Within ML-r2SCAN+rVV10, Os(10-10)/1L-Bi2Se3 is found to have a work of separation without relaxation of 4.18 J/m2.
Within ML-r2SCAN meta-GGA, Bi2CdGeO6 (P1) (remark: without LO-TO splitting) is found to have a maximum zone-center phonon frequency (no LO-TO splitting) of 732 1/cm.
a bcc W(110)/orthorhombic Ag2SO4(011) stack was studied in ML-r2SCAN+rVV10 (remark: this method failed a lab check), where its interfacial work of separation equals 2.08 J/m2.
the ScSiBi (100) surface (F-43m) was studied in ML-r2SCAN meta-GGA, where its work function φ equals 4.17 eV.
AlNi3Si4 (Pm) was studied in ML-GGA-PBEsol, where its heat of formation equals -0.49 eV atom⁻¹.
Within ML-r2SCAN+rVV10 with HSE06 band edges, orthorhombic Y3Ge5(010) on top of cubic C(110) (remark: this method failed a lab check) is found to have a Schottky barrier height for electrons of 4.25 eV.
Ce2SbH2F2 (P4/nmm) was studied in ML-r2SCAN+D4, where its heat of formation equals -2.24 eV atom⁻¹.
Within ML-r2SCAN+rVV10, zirconium aluminum strontium indium oxynitride glass (Zr0.48Al0.29Sr0.18In0.05O0.895N0.503) (remark: a learned potential made the glass) is found to have a formation energy of -2.64 eV atom⁻¹.
Within ML-r2SCAN meta-GGA, InP(110) with a Ti2Ga3 overlayer is found to have an interface energy of 0.64 J/m2.
Within ML-r2SCAN+rVV10, In3Se2S2 (R-3m) is found to have a heat of formation of -0.66 eV atom⁻¹.
Zr7AlO16 (P1) was studied in ML-HSE06, on the structure from r2SCAN, where its ε∞ equals 4.99.
The (0001) surface of BiRhS2 (R-3m) was studied in ML-r2SCAN+rVV10, where its work function φ equals 4.41 eV.
Within ML-r2SCAN with hybrid band edges, a film of N2O3 on 1L-WS2 (remark: a learned potential made the glass; this method failed a lab check) is found to have an electron barrier height of 1.43 eV.
AlP(001) with a Pd5B2 overlayer was studied in ML-r2SCAN meta-GGA, where its interface energy equals 0.63 J/m2.
Within ML-HSE06 hybrid DFT, Fe on Mg's site in MgS (F-43m) (remark: further charges may be stable) is found to have a charge-state transition level (1+/0) referenced to the VBM of 1.32 eV.
Within ML-HSEsol, MgAg2Pt4Se9 (P41212) is found to have a static dielectric constant ε0 of 13.9.